Crystal	Space group	Case	Functional	Remark	Electron affinity (EA) [eV]
Ba$_{2}$ZrF$_{8}$	Pnma	(101)-oriented surface, from the bulk band edges	ML-DFT (r2SCAN)	-	1.57
double perovskite NiMnLa$_{2}$O$_{6}$	P2$_{1}$/c	(010)-oriented surface, from the bulk band edges	ML-r2SCAN+U	-	4.10
NaCoPtO4	Imma	(103) surface, from the bulk band edges	ML-r2SCAN+U	-	3.28
TiO(CO$_{3}$)	P2$_{1}$/c	(10$\bar{1}$)-oriented surface, from the bulk band edges	ML-hybrid DFT (HSE06)	-	5.30
K$_{3}$Sc$_{2}$Cl$_{9}$	R$\bar{3}$c	(0001)-oriented surface, from the bulk band edges	ML-hybrid DFT (HSE06)	-	2.68
Sr$_{2}$HfTiO$_{6}$	I4/m	(110)-oriented surface, from the bulk band edges	ML-hybrid DFT (HSE06)	-	1.71
barium stannate	I4/mcm	(001)-oriented surface, from the bulk band edges	ML-DFT (r2SCAN)	-	3.05
PtS$_{3}$	P2$_{1}$/m	(102)-oriented surface, from the bulk band edges	ML-r2SCAN+rVV10	-	5.09
SrHo$_{2}$S$_{4}$	Pnma	(101)-oriented surface, from the bulk band edges	ML-hybrid DFT (HSE06)	4f levels left out	3.83
Li$_{3}$NdY$_{2}$C$_{4}$S$_{2}$O$_{20}$	C2/c	(11$\bar{1}$)-oriented surface, from the bulk band edges	ML-hybrid DFT (HSE06)	4f levels left out	1.32
rubidium hydrogen sulfate	P2$_{1}$/c	(10$\bar{1}$)-oriented surface, from the bulk band edges	ML-hybrid DFT (HSE06)	-	0.59
MgZn$_{2}$S$_{3}$	Cmc2$_{1}$	(010)-oriented surface, from the bulk band edges	ML-hybrid DFT (HSE06)	-	3.14
RbBiO$_{2}$	C2/c	(110)-oriented surface, from the bulk band edges	ML-DFT (r2SCAN)	-	1.10
tantalum pentoxide	C2	(001)-oriented surface, from the bulk band edges	ML-hybrid DFT (HSE06)	-	5.80
Te$_{6}$S$_{3}$O$_{20}$	Pmn2$_{1}$	(010)-oriented surface, from the bulk band edges	ML-hybrid DFT (HSE06)	-	4.18
Al$_{2}$SnSe	I$\bar{4}$2d	(001)-oriented surface, from the bulk band edges	ML-DFT (r2SCAN)	-	4.07
SrRu2O6	P-31m	(0001) surface, from the bulk band edges	ML-DFT (r2SCAN)	-	2.96
ScPtPdN$_{3}$	P2$_{1}$2$_{1}$2$_{1}$	(001)-oriented surface, from the bulk band edges	ML-hybrid DFT (HSE06)	-	4.42
Na$_{2}$HfGeO$_{5}$	P4/nmm	(112)-oriented surface, from the bulk band edges	ML-hybrid DFT (HSE06)	-	1.32
Rb2LiTiCl6	C2/m	(100) surface, from the bulk band edges	ML-r2SCAN+U	-	3.61
monoclinic Cu2S4Tl2U	#12	(111)-oriented surface, from the bulk band edges	ML-DFT (r2SCAN)	-	3.89
gadolinium tungstate	P$\bar{4}$2$_{1}$m	(001)-oriented surface, from the bulk band edges	ML-hybrid DFT (HSE06)	-	4.10
CdCuO$_{2}$(O$_{2}$)	P$\bar{1}$	(001)-oriented surface, from the bulk band edges	ML-DFT (r2SCAN)	-	5.18
V$_{2}$Ta$_{7}$O$_{18}$	P$\bar{1}$	(010)-oriented surface, from the bulk band edges	ML-DFT (r2SCAN)	-	3.87
PtCrNbO$_{6}$	P312	(11$\bar{2}$2)-oriented surface, from the bulk band edges	ML-DFT (r2SCAN)	-	5.20
ZrF4	P2/c	(11-1) surface, from the bulk band edges	ML-hybrid DFT (HSE06)	-	4.29
distrontium germanide	Pnma	(001)-oriented surface, from the bulk band edges	ML-hybrid DFT (HSE06)	-	1.71
monoclinic Mg3Zn6CdCoS11	Cc	(101) slab, from the bulk band edges	ML-hybrid DFT (HSE06)	-	3.58
ZnPdSe$_{2}$S$_{6}$	Cmmm	(110)-oriented surface, from the bulk band edges	ML-DFT (r2SCAN)	-	4.87
Y$_{4}$Ti$_{3}$O$_{12}$	P$\bar{1}$	(21$\bar{3}$)-oriented surface, from the bulk band edges	ML-DFT (r2SCAN)	-	3.04
Ba$_{3}$La$_{4}$O$_{9}$	R32	(01$\bar{1}$2)-oriented surface, from the bulk band edges	ML-hybrid DFT (HSE06)	-	0.14
AgZn$_{2}$InS$_{4}$	P31m	(10$\bar{1}$0)-oriented surface, from the bulk band edges	ML-hybrid DFT (HSE06)	-	4.52